Output of a DFT surrogate for real and hypothetical materials (not simulated directly)

With ML-r2SCAN+U+rVV10, we obtain for Ga<sub>2</sub>MnI<sub>4</sub>Cl<sub>4</sub> in C2/m, monoclinic a formation energy with spin-orbit coupling of -1.02 eV/atom.